These calculated values have been blurred a little, so none is exact.

For a PtGa$_2$ contact on 4H-SiC(000-1) (remark: this method failed its lab check), the approximate r2SCAN with HSE06 band edges Schottky barrier to the conduction band is about 1.3 eV.
Going by approximate r2SCAN with HSE06 band edges, the Schottky barrier to the valence band for crystalline W$_3$Ti in contact with a-ZrO$_2$, with 2 O/nm² at the interface (remark: a learned potential made the glass; doubtful) should be 4.16 eV.
The ΔE$_m$ ([0 1 0] direction) that approximate HSE06 assigns to interstitial Fe diffusion in orthorhombic yttrium trifluoride (q = 0, unpaired electrons: 2) (remark: The lowest form's or the saddle's largest moves, in the smaller cell and then in HSE06, add up to over 0.8 Å, so HSE06's value is less sure) is 0.1 eV.
The predicted unrelaxed separation energy per unit area for monolayer ZrS3 on W(110) (remark: the sheet didn't stay whole), using approximate r2SCAN+rVV10, is about 4.16 J/m².
The approximate r2SCAN data give the interfacial segregation energy relative to bulk AlN for a substitutional Sc impurity (Al or Ga site) at the AlN/GaN(0001) interface (2.85×10¹⁴ atoms/cm²) as 0.07 eV.
Going by approximate r2SCAN+rVV10 with HSE06 band edges, the VBM of the bottom layer relative to the top layer for a HfS$_3$/MoSi$_2$N$_4$ van der Waals heterostructure (remark: this method failed a lab check: barrier for holes) should be about 0.1 eV.
This section concerns a complex of a Ga-for-Mg substitution and a Ti-for-Mg substitution (GaMg–TiMg) in periclase (magnesia), whose metastable trap level E$_t$ − E$_v$ (0/+) in approximate r2SCAN is about 5.07 eV.
For a system consisting of a complex of an Al-for-La substitution and a missing La atom (AlLa–VLa) in hexagonal lanthanum(III) oxide (P-3m1) (remark: Al_La–v_La can rearrange into a lower defect), the approximate HSE06 binding energy E$_b$ (positive means attraction) for Fermi level at the conduction band minimum is about -0.5 eV.
